{"compound": "La2Rh4Ge3Al", "space_group": "#115", "method": "ML-DFT-r2SCAN", "interband ε2 at 0.5 eV": 69}
{"compound": "ZrTa8VIr10", "space_group": "#123", "method": "ML-DFT-r2SCAN", "interband ε2 at 0.5 eV": 64}
{"compound": "ZrNiP", "space_group": "#62", "method": "ML-DFT-r2SCAN", "interband ε2 at 0.5 eV": 38}
{"compound": "Y2ScCuGa3Fe2", "space_group": "#38", "method": "ML-DFT-r2SCAN", "interband ε2 at 0.5 eV": 51}
{"compound": "La2PtGa10", "space_group": "#139", "method": "ML-DFT-r2SCAN", "interband ε2 at 0.5 eV": 77}
{"compound": "Rh5GaSi", "space_group": "#123", "method": "ML-DFT-r2SCAN", "interband ε2 at 0.5 eV": 99}
{"compound": "Ir2FeIn", "space_group": "P4/mmm", "method": "ML-DFT-r2SCAN", "interband ε2 at 0.5 eV": 33}
{"compound": "Ta10Bi6C", "space_group": "#162", "method": "ML-DFT-r2SCAN", "interband ε2 at 0.5 eV": 59}
{"compound": "Ca4La6Al5Sn6Au3", "space_group": "#64", "method": "ML-DFT-r2SCAN", "interband ε2 at 0.5 eV": 32}
{"compound": "La5Sn3Ir2Au3", "space_group": "#187", "method": "ML-DFT-r2SCAN", "interband ε2 at 0.5 eV": 54}
{"compound": "LaEu3Al20Fe2Au2", "space_group": "#1", "method": "ML-DFT-r2SCAN", "interband ε2 at 0.5 eV": 67}
{"compound": "ScCo3Pd4", "space_group": "I4/mmm", "method": "ML-DFT-r2SCAN", "interband ε2 at 0.5 eV": 56}
{"compound": "ScAlZn6Ag", "space_group": "#136", "method": "ML-DFT-r2SCAN", "interband ε2 at 0.5 eV": 92}
{"compound": "BaZn2Bi2", "space_group": "#139", "method": "ML-r²SCAN+rVV10", "interband ε2 at 0.5 eV": 18}
{"compound": "Nb2S3", "space_group": "C2/m", "method": "ML-r²SCAN+rVV10", "interband ε2 at 0.5 eV": 28}
{"compound": "Nb2Cr3Al", "space_group": "#194", "method": "ML-DFT-r2SCAN", "interband ε2 at 0.5 eV": 80}